# Neural-network predictions for materials that may not exist (not calculations)

ML-HSE06 hybrid DFT run on Zn4Se3S [Pmm2] finished: estimated band gap = 2.52 eV
ML-HSE06 hybrid DFT run on Be2Ge2AsN3 [C2, no. 5], bismuth at the arsenic position (remark: further charges may be stable) finished: transition level above valence band (+1/0) = 0.47 eV
ML-r2SCAN meta-GGA run on Sc2NbN3 [P-3m1, no. 164], neutral nitrogen vacancy, N-rich finished: formation energy = 3.36 eV
ML-r2SCAN meta-GGA run on Na2CdGeO4 [Pmn21] finished: static dielectric constant = 6.29
ML-r2SCAN+rVV10 run on C11H14N2O4Se [P21, no. 4] finished: estimated band gap = 3.53 eV
ML-r2SCAN meta-GGA run on OsZr on amorphous SiO2 (remark: a learned potential made the glass) finished: unrelaxed work of separation = 2.28 J/m²
ML-r2SCAN meta-GGA run on Ca5(PO4)3F [P63/m, no. 176] (remark: without LO-TO splitting) finished: highest zone-center phonon frequency = 1122 cm-1
ML-r2SCAN meta-GGA run on AgMgF4 [P21/c, no. 14] (remark: without LO-TO splitting) finished: highest zone-center phonon frequency = 516 cm-1
ML-r2SCAN+rVV10 run on TiS2 (0001) with a NiSi2 (110) overlayer (remark: this method failed a lab check) finished: work of separation = 0.62 J/m²
ML-r2SCAN meta-GGA run on BaLa4YSc4 [I4/m, no. 87] finished: bulk modulus = 28.2 GPa
ML-r2SCAN+rVV10 with HSE06 band edges run on Si2N2O (010)/V (110) interface finished: electron barrier = 3.57 eV
an ML model of a dielectric-dependent hybrid + SOC run on β-Ga0.75Al1.25O3/β-In0.5Al0.5GaO3 interface on a (−201) β-Al0.75Ga1.25O3 substrate (remark: this method failed a lab check) finished: electron barrier from the first layer into the second = -1.07 eV
ML-r2SCAN meta-GGA run on Y2CuO4 [Pm-3m, no. 221], neutral copper vacancy, Cu-rich finished: formation energy = 1.55 eV
ML-r2SCAN+rVV10 run on CsC8 [P6/mmm], (11-20) surface finished: work function = 2.87 eV
ML-r2SCAN meta-GGA run on VCu9Si2 [P4/mmm, no. 123] finished: shear modulus = 62 GPa
ML-r2SCAN with hybrid band edges run on amorphous Hf0.7Fe0.3O1.7/GaN insulator-semiconductor interface (remark: a learned potential made the glass; this method failed a lab check) finished: electron barrier = 1.55 eV
ML-r2SCAN+U run on Cr2MoF8 [C2/m, no. 12] finished: estimated band gap = 0.12 eV
ML-r2SCAN with HSE06 band edges run on IrAs3 [Im-3], Sn on As's site (remark: further charges may be stable) finished: transition level above valence band (0/-1) = 0.00 eV
ML-r2SCAN meta-GGA run on Mg7Al2In2Ga5Ni3(102) slab [P-1, no. 2] finished: adsorption energy of H by r2SCAN = -0.43 eV
ML-HSE06 + SOC run on AlP0.0625As0.9375/Al0.375In0.625P interface on a (001) GaAs substrate (remark: this method failed a lab check) finished: electron barrier from the first layer into the second = 0.17 eV
ML-r2SCAN meta-GGA run on Ca3PuTe4(01-15) slab [R-3m, no. 166] finished: work function = 3.12 eV
ML-r2SCAN+rVV10 run on Ge30Se29Ga21Te20 glass (remark: a learned potential made the glass) finished: density = 5.08 g/cm³
ML-r2SCAN meta-GGA run on CsLiAl2Pt [Pmm2, no. 25] finished: shear modulus = 15.1 GPa
ML-HSE06 hybrid DFT run on K3OBr [Pm-3m] finished: electronic permittivity = 2.63